Surrogate-model predictions

surrogate HSE06 run on zinc-blende SiGe (F-43m), P on Ge's site next to interstitial vanadium (V, which isn't a vacancy), an ordered alloy finished: binding energy (positive if they attract) (P_Ge(+1) + vanadium_i(0) + e⁻ → P_Ge–vanadium_i(0)) = 0.54 eV
ML-predicted HSE06 run on alpha-Al2O3, La on Al's site next to interstitial F (remark: shallow levels aren't counted) finished: 0/-1 level relative to the VBM = 2.01 eV
ML-estimated HSE06 run on InGaZnO4 (P2/m), arsenic at an indium site paired with a beryllium atom occupying a gallium site, an ordered alloy finished: binding energy with the Fermi level at mid-gap = 0.74 eV
ML-HSE06 run on monoclinic HfO2 (P21/c), Cu interstitial directly beside one O atom in an interstitial position finished: binding energy (positive if they attract) (Fermi level at the host's own trapped hole's level) = -1.27 eV
ML-predicted HSE06 run on wurtzite AlN, nearest-neighbor pair of a Mn atom at an interstitial site and substitutional As on the Al sublattice finished: binding energy with the Fermi level at the valence band's top = -2.65 eV
ML-estimated HSE06 run on cubic GaP, Cl_P-V_P pair finished: energy released by the reaction Cl_P(+2) + v_P(-1) → Cl_P–v_P(+1) = 1.23 eV
estimated HSE06 run on zircon, ZrSiO4, Nb at a site normally held by Zr immediately neighbouring one Ta atom in place of a host Zr atom finished: binding energy (positive if they attract) (Nb_Zr(0) + Ta_Zr(+1) → Nb_Zr–Ta_Zr(+1)) = 0.08 eV
surrogate HSE06 run on HfZrO4 (Pc), complex of iron in place of one zirconium atom and strontium replacing a hafnium atom, an ordered alloy finished: binding energy (positive if they attract) (Fermi level at mid-gap) = -0.06 eV
ML-estimated HSE06 run on β-Ga2O3, Pt atom at an interstitial site, q = +4 finished: migration barrier = 1.77 eV
ML-estimated HSE06 run on wurtzite ZnO (P63mc), single F interstitial paired with the K_Zn substitutional defect at nearest-neighbour distance finished: fixed-charge binding energy for K_Zn(-1) + F_i(0) → K_Zn–F_i(-1) = 0.84 eV
surrogate r2SCAN run on orthorhombic NiSi, H_Ni bound to a nearest-neighbour Ni vacancy finished: migration energy = 1.62 eV
ML-predicted HSE06 run on α-Ge, nearest-neighbor pair of Sb in place of one Ge atom and Ag at a Ge site finished: binding energy (positive if they attract) (Fermi level at the conduction band's bottom) = 0.81 eV
ML-HSE06 run on rutile SnO2 (P42/mnm), first-neighbour pair formed by Mg substituting for Sn and Ca at a site normally held by Sn finished: binding energy for Ca_Sn(0) + Mg_Sn(+1) → Ca_Sn–Mg_Sn(+1) = 1.64 eV
ML-estimated r2SCAN run on SiC (P63mc), Mn_C with a neighbouring V_C in the +2 charge state, 4H finished: rate-limiting migration barrier = 4.53 eV
ML-HSE06 run on zircon-type HfSiO4, As_O-Be_Hf complex finished: binding energy (positive if they attract) (As_O(+3) + Be_Hf(-2) → As_O–Be_Hf(+1)) = 5 eV
surrogate HSE06 run on cubic Sc2O3 (Ia-3), complex of a Nb_Sc substitution and a Nb atom occupying a Sc site (remark: shallow levels aren't counted) finished: +4/+3 thermodynamic level (from VBM) = 3.25 eV